Rough figures, taken from calculations and perturbed at random

crystal, symmetry, system, method, remark, result
4H-silicon carbide, -, complex of a missing Si atom and interstitial F (v_Si–F_i), approximate HSE, v_Si–F_i(+1) can rearrange into a lower defect; v_Si–F_i can rearrange into a lower defect; v_Si can rearrange into a lower defect, "association energy ((v_Si–F_i)^+1 formed from v_Si^0 + F_i^+1, positive means attraction) 3.66 eV"
wurtzite AlN, P63mc, O on N's site next to a vacancy of Al, approximate HSE, v_Al can rearrange into a lower defect, "association energy ((O_N–v_Al)^0 formed from O_N^+1 + v_Al^-1, positive means attraction) 2.49 eV"
polar orthorhombic hafnium oxide, "Pca2_1, orthorhombic", complex of C at the O position and Ti at the Hf position (C_O–Ti_Hf), approximate HSE, the host may rearrange around C_O–Ti_Hf(+6); C_O–Ti_Hf(+6) may not be converged; the host may rearrange around C_O(+6); C_O(+6) may not be converged, "association energy ((C_O–Ti_Hf)^+6 formed from C_O^+6 + Ti_Hf^0, positive means attraction) 0.72 eV"